Estimates for ideal, clean interfaces

Fm-3m Li2S(111) on P4/mmm K2PdCl4(100) | ML-estimated r2SCAN+rVV10 | W_sep: 0.32 J/m²
Fd-3m MgAl2O4(100) on Pm-3m ScF3(100) | ML-estimated r2SCAN+rVV10 | W_sep: 2.74 J/m²
hexagonal LiPd(101̄0)/cubic RuAl(100) interface | ML-estimated r2SCAN+rVV10 | W_sep: 3.48 J/m²
AlB2-type YSi₂(101̄0)/tetragonal SrS₂(001) interface | ML-estimated r2SCAN+rVV10 (remark: this method failed a lab check: work of separation) | W_sep: 1.42 J/m²
P-62m TaN(11-20) on Pm-3m YPd3(100) | ML-estimated r2SCAN+rVV10 | W_sep: 3.02 J/m²
hexagonal Hf₂S(0001)/orthorhombic CrB(010) interface | ML-estimated r2SCAN+rVV10 | W_sep: 5.37 J/m²
film of V(110) on C40-structured NbSi₂(112̄1) | ML-estimated r2SCAN+rVV10 (remark: this method has passed no lab check, and failed one on pairs that react) | W_sep: 4.69 J/m²
cubic YSb(100)/cubic RbCaF₃(100) interface | ML-estimated r2SCAN+rVV10 (remark: this method failed a lab check: work of separation) | W_sep: 0.88 J/m²
cubic TaC(100)/tetragonal AgTcO₄(112) interface | ML-estimated r2SCAN+rVV10 (remark: this method failed a lab check: work of separation) | W_sep: 1.6 J/m²
hexagonal Ru₇B₃(101̄0)/cubic V₃Ge(100) interface | ML-estimated r2SCAN+rVV10 | W_sep: 5.62 J/m²
cubic Cu₃Au(100)/cubic ScSb(100) interface | ML-estimated r2SCAN+rVV10 | W_sep: 2.04 J/m²
orthorhombic W₂C(101)/fcc Th(100) interface | ML-estimated r2SCAN+rVV10 | W_sep: 3.94 J/m²
C2/m TaAs2(20-1) on P63/mmc PtSn(10-10) | ML-estimated r2SCAN+rVV10 | W_sep: 1.48 J/m²
tetragonal GeO₂(100)/tetragonal CdSnAs₂(110) interface | ML-estimated r2SCAN+rVV10 | W_sep: 0.69 J/m²
defect chalcopyrite ZnIn₂Se₄(001)/cubic PbS(100) interface | ML-estimated r2SCAN+rVV10 | W_sep: 0.79 J/m²
orthorhombic LaOS(201)/perovskite SrBiO₃(101̄) interface | ML-estimated r2SCAN+rVV10 | W_sep: 1.15 J/m²
Fm-3m LiF(100) on F-43m TiPtGe(100) | ML-estimated r2SCAN+rVV10 | W_sep: 0.45 J/m²
P42/mnm RuO2(100) on Fd-3m LiGa(110) | ML-estimated r2SCAN+rVV10 | W_sep: 2.65 J/m²
Fm-3m Co(100) on Pbcn Mo2C(111) | ML-estimated r2SCAN+rVV10 | W_sep: 4.19 J/m²
tetragonal Ir₃Si(101)/orthorhombic ScSi(010) interface | ML-estimated r2SCAN+rVV10 | W_sep: 3.9 J/m²
cubic CoSi₂(111)/tetragonal Sr₂ZnN₂(001) interface | ML-estimated r2SCAN+rVV10 (remark: this method failed a lab check: work of separation) | W_sep: 1.08 J/m²
orthorhombic ScAlN₂(110) [wurtzite (10-10)]/orthorhombic PbBi₂S₄(001) interface | ML-estimated r2SCAN+rVV10 | W_sep: 1.25 J/m²
Fd-3m CoAl2O4(100) on I-42m Ag2ZnSnS4(001) | ML-estimated r2SCAN+rVV10 | W_sep: 1.27 J/m²
cubic YPt₃(100)/hexagonal Zr(101̄1) interface | ML-estimated r2SCAN+rVV10 | W_sep: 5.61 J/m²
Pmmn RuB2(001) on P-6m2 TaN(10-11) | ML-estimated r2SCAN+rVV10 | W_sep: 3.8 J/m²
hexagonal Ta₂AlC(0001)/orthorhombic BaI₂(100) interface | ML-estimated r2SCAN+rVV10 (remark: this method failed a lab check: work of separation) | W_sep: 0.92 J/m²
film of Bi(0001) on molybdenum disilicide-structured WSi₂(110) | ML-estimated r2SCAN+rVV10 (remark: this method has passed no lab check, and failed one on pairs that react) | W_sep: 1.2 J/m²
tetragonal Mo₅Si₃(110)/cubic LaCd(110) interface | ML-estimated r2SCAN+rVV10 | W_sep: 2.61 J/m²
hexagonal Mg(101̄0)/cubic TaN(100) interface | ML-estimated r2SCAN+rVV10 | W_sep: 1.52 J/m²
trigonal SiTe₂(101̄0)/cubic DyH₂(110) interface | ML-estimated r2SCAN+rVV10 | W_sep: 1.31 J/m²
bcc V(100)/orthorhombic V₃B₄(001) interface | ML-estimated r2SCAN+rVV10 | W_sep: 7.01 J/m²
cubic LaPb₃(111)/hexagonal GaS(0001) interface | ML-estimated r2SCAN+rVV10 (remark: this method failed a lab check: work of separation) | W_sep: 0.4 J/m²